formula & symmetry & system & functional & remark & result \\
\hline
ScRhB & Cmcm & - & ML-r²SCAN & - & ΔE_f -0.83 eV per atom \\
CoLaMg2O & R-3m, no. 166 & - & ML-r²SCAN & - & K_0 73 GPa \\
R-3m Sb2Te3(0001) on Pca21 ZrO2(100) & - & - & ML-r²SCAN+rVV10 & this method failed a lab check & work of separation (WoS) 0.34 J/m2 \\
ML platinum disulfide on a cadmium(10-10) electrode & - & - & ML-r²SCAN+rVV10 with HSE06 band edges & this method failed a lab check & electron Schottky barrier 0.72 eV \\
HgxMg1−xTe (x = 0.5)/ZnxCd1−xTe (x = 0.1875) heterostructure grown on CdTe(001) & - & - & ML-HSE06 with spin–orbit coupling & this method failed a lab check & barrier height for holes going from Hg0.5Mg0.5Te to Zn0.1875Cd0.8125Te -0.07 eV \\
cubic iron(110) on hexagonal Al5C3N(0001) & - & - & ML-r²SCAN+rVV10 & this method failed a lab check & work of separation (WoS) 1.82 J/m2 \\
Ba2O9P2Ti & P-1, no. 2 & - & ML-r²SCAN & - & direction-averaged coefficient of linear thermal expansion (CLTE) at 300 K 11.0 ppm/K \\
CCoPt (101) & P42/mmc, no. 131 & - & ML-r²SCAN & - & electron work function 4.97 eV \\
Ni2Ru3Ta4 & Cmmm, no. 65 & neutral v(Ni), nickel-rich environment & ML-r²SCAN & - & defect formation energy 1.92 eV \\
O2PdRu & P21/m, no. 11 & - & ML-r²SCAN & - & shear modulus of elasticity 55 GPa \\
a-Ge14Sb20Se49S17 & - & - & ML-r²SCAN+D3 & a learned potential made the glass & ΔE_form -0.19 eV per atom \\
AlO6Pr2Sc & Fmm2, no. 42 & neutral v(O), oxygen-rich environment & ML-r²SCAN & - & defect formation energy 6.71 eV \\
F6PTe2 (001) & P-1, no. 2 & - & ML-r²SCAN+rVV10 & - & specific surface energy 0.14 J/m2 \\
crystalline Si on amorphous Al2O3 with 7 O/nm² between them & - & - & ML-r²SCAN & a learned potential made the glass; this method failed a lab check & effective workfunction Φ_eff 3.99 eV \\
Cs4SnTe4 & P-43m, no. 215 & - & ML-HSE06 & - & estimated E_gap 2.19 eV \\
Al5Cu2Hf & I4/mmm, no. 139 & - & ML-r²SCAN, from the Fermi surface & - & ⟨ħω_p⟩ 4.97 eV \\
La3Sn7 on GaAs(110) & - & - & ML-r²SCAN & - & interfacial energy σ 0.12 J/m2 \\
InMo4S8 & F-43m, no. 216 & - & ML-r²SCAN & - & ΔE_f -0.89 eV per atom \\
H6LuO6P3 & P-1, no. 2 & - & ML-HSE06 & - & electronic dielectric constant 2.57 \\
Ti10Sn3Sb3 & P-62m & - & ML-r²SCAN & - & ħω_p 2.08 eV \\
Sb & R-3m, no. 166 & - & ML-r²SCAN+rVV10 & - & direction-averaged coefficient of linear thermal expansion (CLTE) at 300 K 12.7 ppm/K \\
Ge3O30Pm4Ti9 (001) & P2/m, no. 10 & - & ML-r²SCAN & - & specific surface energy 1.05 J/m2 \\
amorphous Ge28Se68Hf4 & - & - & ML-r²SCAN+rVV10 & a learned potential made the glass & elastic modulus (E) 15.6 GPa \\
Ba0.5Ca0.5Hf0.25Sn0.75O3/BaxPb1−xSnO3 (x = 0.5) heterostructure grown on Sr0.5Pb0.5SnO3(001) & - & - & an ML model of a dielectric-dependent hybrid with spin–orbit coupling & this method failed a lab check & barrier height for holes going from Ba0.5Ca0.5Hf0.25Sn0.75O3 to Ba0.5Pb0.5SnO3 -0.64 eV \\
Fe71Ta11Ti8B10 amorphous alloy & - & - & ML-r²SCAN & a learned potential made the glass & per-atom formation energy 0.06 eV per atom \\
MgS1−xSex (x = 0.125)/Hg0.0625Zn0.9375S0.4375Se0.375Te0.1875 heterostructure grown on AlP0.9375Sb0.0625(001) & - & - & ML-HSE06 with spin–orbit coupling & this method failed a lab check & barrier height for electrons going from MgS0.875Se0.125 to Hg0.0625Zn0.9375S0.4375Se0.375Te0.1875 -0.54 eV \\
PbZrxTi1−xO3 (x = 0.25)/yttrium scandate heterostructure grown on SrZr0.75Hf0.25O3(001) & - & - & an ML model of a dielectric-dependent hybrid with spin–orbit coupling & this method failed a lab check & barrier height for electrons going from PbZr0.25Ti0.75O3 to YScO3 2.95 eV \\
Ni2B4Mo2RuW & R3m & - & ML-r²SCAN & - & shear modulus of elasticity 155 GPa \\
La5Co19B6 & P6/mmm & (10-13) surface & ML-r²SCAN & - & specific surface energy 1.82 J/m2 \\
ML gallium telluride on a magnesium(10-10) electrode & - & - & ML-r²SCAN+rVV10 & - & unrelaxed work of separation W_sep 0.32 J/m2 \\
BaGeSiO5 & P21/c & - & ML-HSE06 & - & estimated E_gap 5.58 eV \\
BeO4Zn3 & Cm, no. 8 & Al(Zn) & ML-HSE06 & further charges may be stable & ε(+/0) − E_v 3.34 eV \\